These notes report only estimates from a machine-learned model of what the named methods would give, not calculations or measurements. Some random noise has been added.

For a single N interstitial placed at the Os (hcp)-on-Si(110) interface (remark: an idealized interface), the segregation energy at the ML-predicted r2SCAN level of theory is -2.03 eV.
Within the ML-predicted r2SCAN approximation, the energy of segregation (dopant at the optimal interface site minus dopant in the semiconductor) for Ti at an interstitial site at the plane of contact between PtSn and Si(110) (remark: an idealized interface) takes the value about -1.7 eV.
Checked the ML-predicted r2SCAN solute segregation energy (energy with the dopant at its preferred interface site less that with it in the semiconductor) for an interstitial F atom at the Sc3RuC4/Si(110) interface (remark: an idealized interface) and got -3.3 eV.
For Sb on the Ge sublattice sitting between the ScSi (CrB type) film and the Ge(001) surface (remark: an idealized interface), the ML-predicted r2SCAN solute segregation energy (energy with the dopant at its preferred interface site less that with it in the semiconductor) is about -1.4 eV.
The predicted dopant segregation energy (positive if the dopant prefers the semiconductor interior to every interface site) for the H interstitial at the buried interface of Li-covered Ge(110) (remark: an idealized interface), using ML-predicted r2SCAN, is about -1.19 eV.
This section concerns a single Ru interstitial at the interface between Sr and Si(111) (remark: an idealized interface), whose interface segregation energy in ML-predicted r2SCAN is -2.2 eV.
This section concerns B on the Si sublattice located at the Si(001)/amorphous Hf0.6Mg0.4O1.6 boundary (remark: an idealized interface; a learned potential made the glass), whose dopant segregation energy in ML-predicted r2SCAN is about -0.2 eV.
